Estimated by a model fitted to DFT

Q: What does surrogate r²SCAN+rVV10 give for Fm-3m LaMg3(100) on I41/a CaWO4(001) (remark: this method failed a lab check: work of separation)?
A: The ideal work of separation is 1 J/m^2.

Q: What does surrogate r²SCAN+rVV10 give for the monoclinic Nb<sub>2</sub>Se (100)/body-centered cubic W (110) interface?
A: The ideal work of separation is 3.2 J/m^2.